A fitted model's guesses

With ML-r2SCAN meta-GGA, we obtain for Mg3Hf2TaN6 (magnesium hafnium tantalum nitride) [C2/m, No. 12] a least unscreened plasma energy over polarisations of 2.81 eV. Calculations on Lu5HfGe5Mo2 [Cmcm, No. 63] with ML-r2SCAN meta-GGA yield a least unscreened plasma energy over polarisations of 1.63 eV. With ML-r2SCAN meta-GGA, we obtain for MgPd4As2 (magnesium palladium arsenide) [R-3m, No. 166] a least unscreened plasma energy over polarisations of 4.22 eV. With ML-r2SCAN meta-GGA, we obtain for Cu6Ge [R-3m] a least unscreened plasma energy over polarisations of 7.29 eV. With ML-r2SCAN meta-GGA, we obtain for Sc4VCrIr6 [Cmmm] a least unscreened plasma energy over polarisations of 2.42 eV. Calculations on Sc6Ru5Ge (scandium ruthenium germanide) [Immm, No. 71] with ML-r2SCAN meta-GGA yield a least unscreened plasma energy over polarisations of 3.52 eV. Calculations on Mg5Zr8Ti2W4 intermetallic [C2/c, No. 15] with ML-r2SCAN meta-GGA yield a least unscreened plasma energy over polarisations of 1.93 eV. Calculations on In3Co3Pd4 intermetallic [Cm, No. 8] with ML-r2SCAN meta-GGA yield a least unscreened plasma energy over polarisations of 3.91 eV. Calculations on La2RhPt3Sn4 intermetallic [P-4m2, No. 115] with ML-r2SCAN meta-GGA yield a least unscreened plasma energy over polarisations of 2.60 eV. With ML-r2SCAN meta-GGA, we obtain for Pu2Sn18Ge3Te6Se4 [P-62m] a least unscreened plasma energy over polarisations of 0.68 eV. Calculations on Na2Pd4Ge3P [P-4m2, No. 115] with ML-r2SCAN meta-GGA yield a least unscreened plasma energy over polarisations of 2.80 eV. Calculations on Sr2CoRh2 intermetallic [Immm, No. 71] with ML-r2SCAN meta-GGA yield a least unscreened plasma energy over polarisations of 1.66 eV. Calculations on LaSi2NiIr2 [P2] with ML-r2SCAN meta-GGA yield a least unscreened plasma energy over polarisations of 2.42 eV. Calculations on Zn5CuPd6Ru9 intermetallic [P2/m, No. 10] with ML-r2SCAN meta-GGA yield a least unscreened plasma energy over polarisations of 2.65 eV. Calculations on Zn3YRh8 intermetallic [R3m, No. 160] with ML-r2SCAN meta-GGA yield a least unscreened plasma energy over polarisations of 4.08 eV. With ML-r2SCAN meta-GGA, we obtain for Ba2La2Zn2Ga3Ge3Pt8 [Pm, No. 6] a least unscreened plasma energy over polarisations of 1.95 eV. With ML-r2SCAN meta-GGA, we obtain for Y4InCo2 [R-3m] a least unscreened plasma energy over polarisations of 2.14 eV. Calculations on ErAgSn2 intermetallic [Pnma, No. 62] with ML-r2SCAN meta-GGA yield a least unscreened plasma energy over polarisations of 2.09 eV. With ML-r2SCAN meta-GGA, we obtain for Hf2Ta2NbCrFe18 [Pnnm, No. 58] a least unscreened plasma energy over polarisations of 2.39 eV. With ML-r2SCAN meta-GGA, we obtain for TmTcN2 [Pnma] a least unscreened plasma energy over polarisations of 1.62 eV. Calculations on MgV4Ga8 intermetallic [I4/mmm, No. 139] with ML-r2SCAN meta-GGA yield a least unscreened plasma energy over polarisations of 1.86 eV. With ML-r2SCAN meta-GGA, we obtain for Zr24Sb8Ir3Ru [P-6m2, No. 187] a least unscreened plasma energy over polarisations of 1.64 eV. With ML-r2SCAN meta-GGA, we obtain for Ba2AgAu [Amm2] a least unscreened plasma energy over polarisations of 3.14 eV. With ML-r2SCAN meta-GGA, we obtain for Y3RhGa8 [R3m] a least unscreened plasma energy over polarisations of 2.71 eV.